These calculated values have been blurred a little, so none is exact

formula, space group, case, theory, result
polar orthorhombic HfO2, -, substitutional Si on the Hf site and one La atom in place of a host Hf atom side by side, approximate HSE06, fixed-charge binding energy for La_Hf(-1) + Si_Hf(0) → La_Hf–Si_Hf(-1) 0.68 eV
β-Ga2O3, C2/m, complex of a single Be atom replacing Ga and one Be atom in place of a host Ga atom at nearest-neighbour separation, approximate HSE06, binding energy when E_F lies at mid-gap -0.12 eV
"Hf0.5Zr0.5O2 in hafnia's polar orthorhombic form, with Hf and Zr in alternate (001) planes", -, one Ga atom in place of a host Hf atom as a nearest neighbour of substitutional C on the O site, approximate HSE06, binding energy (attraction positive) for C_O(-2) + Ga_Hf(-1) → C_O–Ga_Hf(-3) 0.24 eV